# Output of a DFT surrogate (not simulated directly)

Task: estimate the ML-r2SCAN result for Ba16Ga3Ru3N16 (Cmme).
Answer: predicted E$_{gap}$ 0.00 eV